{"formula": "amorphous B53Ni47 oxide", "xc": "ML-r²SCAN+rVV10", "remark": "a learned potential made the glass", "ΔEf [eV/atom]": -2.1}
{"formula": "amorphous Sr54Si39Ti7 oxide", "xc": "ML-r²SCAN", "remark": "a learned potential made the glass", "formation energy E_f [eV/atom]": -3.2}
{"formula": "ordered Ba0.25Ca0.75TiO3", "sg": "P-3, No. 147", "case": "oxygen vacancy migration, ion charge: -2, path: the easiest", "xc": "ML-r²SCAN on a learned potential's paths", "migration energy ΔEm [eV]": 0.7}
{"formula": "SnIn9Zn6MgSrBa", "sg": "Pmm2, No. 25", "case": "(1 0 0) face", "xc": "ML-r²SCAN", "work function Φ [eV]": 3.8}